Surrogate-model predictions

V$_2$GaC(10$\bar{1}$0)/RbDyS$_2$(10$\bar{1}$4) junction by ML-r2SCAN+rVV10 (remark: this method failed a lab check: work of separation) -> W$_{sep}$ 0.89 J m-2
ZrPtGe(101)/SrCaGe(001) junction by ML-r2SCAN+rVV10 (remark: this method failed a lab check: work of separation) -> W$_{sep}$ 1.78 J m-2
MgTiO$_3$(0001) covered by CoAl(110) by ML-r2SCAN+rVV10 (remark: this method failed a lab check: a work of adhesion's change between two substrates) -> W$_{sep}$ 0.76 J m-2
P63/mmc Pm(0001) on P-31m InSiTe3(0001) by ML-r2SCAN+rVV10 (remark: this method failed a lab check: work of separation) -> W$_{sep}$ 1.95 J m-2
NdHg(100)/tetragonal ZrO$_2$(100) junction by ML-r2SCAN+rVV10 (remark: this method failed a lab check: work of separation) -> W$_{sep}$ 1.67 J m-2
Ba$_3$SnO(111)/NbAs(103) junction by ML-r2SCAN+rVV10 -> W$_{sep}$ 1.66 J m-2
Nb$_3$B$_4$(101)/Os(0001) junction by ML-r2SCAN+rVV10 -> W$_{sep}$ 5.14 J m-2
Nb$_6$C$_5$(11$\bar{1}$)/tetragonal ZrO$_2$(101) junction by ML-r2SCAN+rVV10 (remark: this method failed a lab check: work of separation) -> W$_{sep}$ 2 J m-2